Within ML-DFT (r2SCAN), rhombohedral CuLa2Pt3 (02-21) (R-3m) is found to have a work function of 3.04 eV. Within ML-DFT (r2SCAN), tetragonal BaCu5P2Zn (110) (P4/mmm) is found to have a work function of 3.60 eV. Within ML-DFT (r2SCAN), the (11-20) surface of CsV18Mo3C18O6 (P-62m) is found to have a work function of 4.02 eV. Within ML-DFT (r2SCAN), hexagonal OSc2Zr (0001) (P6_3/mmc) is found to have a work function of 3.97 eV. The (105) surface of YCo2Mn2 (I4/mmm) was studied in ML-DFT (r2SCAN), where its work function equals 3.58 eV. The (001) surface of SrIrCu (Imma) was studied in ML-DFT (r2SCAN), where its work function equals 2.85 eV. Within ML-DFT (r2SCAN), orthorhombic Ge6La7NbRh2Sr6 (131) (Cmcm) is found to have a work function of 2.56 eV. Within ML-DFT (r2SCAN), tetragonal Hf4NOs2 (001) (I4/mmm) is found to have a work function of 2.92 eV.